Estimates for ideal, clean interfaces

Q: What does ML-predicted r2SCAN+rVV10 give for a Cu2GeTe3 (010)/FePt (100) junction?
A: The ideal work of separation is 2.1 J/m².

Q: What does ML-predicted r2SCAN+rVV10 give for an YB4 (100)/As2Te3 (001) junction (remark: this method failed a lab check: work of separation)?
A: The ideal work of separation is 2.1 J/m².

Task: estimate the ML-predicted r2SCAN+rVV10 result for a V6Si5 (110)/OsAl2 (101) junction (remark: this method failed a lab check: work of separation).
Answer: ideal work of separation 3.5 J/m²

Task: estimate the ML-predicted r2SCAN+rVV10 result for the CoAl (110)/δ-MoN-type MoN (10−10) interface (remark: this method has passed no lab check, and failed one on pairs that react).
Answer: ideal work of separation 3 J/m²

Q: What does ML-predicted r2SCAN+rVV10 give for a Pd (100)/V2B3 (010) junction?
A: The ideal work of separation is 4.8 J/m².

Q: What does ML-predicted r2SCAN+rVV10 give for C2/m NbTe2(10-1) on Pm-3m K3OI(100) (remark: this method failed a lab check: work of separation)?
A: The ideal work of separation is 0.7 J/m².

Q: What does ML-predicted r2SCAN+rVV10 give for Cmcm TaB(111) on Pm-3m ScPt(110)?
A: The ideal work of separation is 3.7 J/m².

Task: estimate the ML-predicted r2SCAN+rVV10 result for Pnma MoO3(100) on Fd-3m Si(100).
Answer: ideal work of separation 3.7 J/m²

Q: What does ML-predicted r2SCAN+rVV10 give for a LaPt2 (110)/CaZrO3 (100) junction (remark: this method failed a lab check: work of separation)?
A: The ideal work of separation is 1.8 J/m².

Task: estimate the ML-predicted r2SCAN+rVV10 result for Pm-3m ThRh3(111) on Fm-3m Pd(111).
Answer: ideal work of separation 3.8 J/m²

Task: estimate the ML-predicted r2SCAN+rVV10 result for a Ti2N (110)/SrF2 (111) junction (remark: this method failed a lab check: work of separation).
Answer: ideal work of separation 1.1 J/m²

Q: What does ML-predicted r2SCAN+rVV10 give for P6/mmm YB2(11-20) on I-42d AgGaTe2(101) (remark: this method failed a lab check: work of separation)?
A: The ideal work of separation is 1.6 J/m².

Task: estimate the ML-predicted r2SCAN+rVV10 result for a RbErO2 (10-14)/La3TaO7 (110) junction.
Answer: ideal work of separation 1.2 J/m²

Q: What does ML-predicted r2SCAN+rVV10 give for a Mo2C (101)/MgB2 (10-10) junction?
A: The ideal work of separation is 5.9 J/m².

Q: What does ML-predicted r2SCAN+rVV10 give for I4/mmm TiAl3(001) on Fd-3m SrPd2(100)?
A: The ideal work of separation is 3.5 J/m².

Task: estimate the ML-predicted r2SCAN+rVV10 result for a Ni2Si (001)/Pd (100) junction.
Answer: ideal work of separation 4.3 J/m²